Estimated by a model fitted to DFT

estimated r²SCAN+rVV10 gives Pm-3m YbHg(100) on Cmcm Zr3AlN(021) an ideal work of separation (W_sep) of 2.52 J m-2.
estimated r²SCAN+rVV10 predicts that BAs(110) [F-43m] with a LaSb(100) [Fm-3m] overlayer (remark: this method failed a lab check: work of separation) has an ideal work of separation (W_sep) of 0.87 J m-2.
estimated r²SCAN+rVV10 predicts that Ca₂V₂O₇(101) [P-1] with a W(100) [Im-3m] overlayer (remark: this method failed a lab check: work of separation) has an ideal work of separation (W_sep) of 2.09 J m-2.
estimated r²SCAN+rVV10 predicts that CdS(100) [F-43m] with a UO₃(100) [Pm-3m] overlayer has an ideal work of separation (W_sep) of 1.14 J m-2.
estimated r²SCAN+rVV10 gives SrN₂O₆(111) [Pa-3] with a HfW₂(111) [Fd-3m] overlayer (remark: this method failed a lab check: work of separation) an ideal work of separation (W_sep) of 5.19 J m-2.
estimated r²SCAN+rVV10 gives Pnma TiB(001) on P4/mmm SrNb4O6(001) an ideal work of separation (W_sep) of 3.03 J m-2.
estimated r²SCAN+rVV10 gives Pnma CaZrO3(010) on Pmc21 AlInN2(100) [wurtzite (11-20)] an ideal work of separation (W_sep) of 2.87 J m-2.
estimated r²SCAN+rVV10 gives TiN(001) on B-ended ReB2(0001) (rhenium diboride structure) (remark: this method has passed no lab check, and failed one on pairs that react) a separation work of 1.91 J m-2.
estimated r²SCAN+rVV10 gives In(110) [I4/mmm] with a Ta₃Al₂C(100) [P4₁32] overlayer an ideal work of separation (W_sep) of 2.55 J m-2.
estimated r²SCAN+rVV10 gives La₂TiO₅(100) [Pnma] with a TiIr₃(110) [Pm-3m] overlayer (remark: this method failed a lab check: work of separation) an ideal work of separation (W_sep) of 2.44 J m-2.
estimated r²SCAN+rVV10 predicts that NiAl(111) [Pm-3m] with a Ru₅Si₃(010) [Pbam] overlayer has an ideal work of separation (W_sep) of 3.85 J m-2.
estimated r²SCAN+rVV10 predicts that Cu(111) on top of monazite-structured LaPO₄(001) (remark: this method failed a lab check: a work of adhesion's change between two substrates) has a separation work of 0.71 J m-2.
estimated r²SCAN+rVV10 gives Co(111) [Fm-3m] with a La₂BiO₂(103) [I4/mmm] overlayer an ideal work of separation (W_sep) of 1.77 J m-2.
estimated r²SCAN+rVV10 predicts that R-3m MoB2(10-11) on I4/mmm TiH2(112) has an ideal work of separation (W_sep) of 3.42 J m-2.
estimated r²SCAN+rVV10 gives P-3m1 HfTe2(0001) on Pm-3m PaIr3(110) an ideal work of separation (W_sep) of 1.69 J m-2.
estimated r²SCAN+rVV10 gives Cu(001) on MoO2(100) (tugarinovite structure) (remark: this method has passed no lab check, and failed one on pairs that react) a separation work of 1.59 J m-2.
estimated r²SCAN+rVV10 gives Hf₂Te(100) [C2/m] with a SrMg(110) [Pm-3m] overlayer an ideal work of separation (W_sep) of 1.37 J m-2.
estimated r²SCAN+rVV10 predicts that Ba₂Nb₅O₉(001) [P4/mmm] with an YCo₅(11-21) [P6/mmm] overlayer has an ideal work of separation (W_sep) of 1.79 J m-2.
estimated r²SCAN+rVV10 predicts that Rb₂O(100) [Fm-3m] with a Cu(111) [Fm-3m] overlayer (remark: this method failed a lab check: work of separation) has an ideal work of separation (W_sep) of 0.58 J m-2.
estimated r²SCAN+rVV10 gives SrCO₃(001) [Pnma] with a PtS(110) [P4₂/mmc] overlayer an ideal work of separation (W_sep) of 1.09 J m-2.
estimated r²SCAN+rVV10 predicts that TlBr(110) [Pm-3m] with a ZrAl₃(001) [I4/mmm] overlayer (remark: this method failed a lab check: work of separation) has an ideal work of separation (W_sep) of 0.59 J m-2.
estimated r²SCAN+rVV10 predicts that LiCl(100) [Fm-3m] with a MgAl₂O₄(100) [Fd-3m] overlayer has an ideal work of separation (W_sep) of 0.98 J m-2.
estimated r²SCAN+rVV10 gives R-3c NdAlO3(10-11) on F-43m BN(111)A an ideal work of separation (W_sep) of 2.6 J m-2.
estimated r²SCAN+rVV10 predicts that RuGe(100) [P2₁3] with a SiO₂(001) [P4₁2₁2] overlayer has an ideal work of separation (W_sep) of 1.82 J m-2.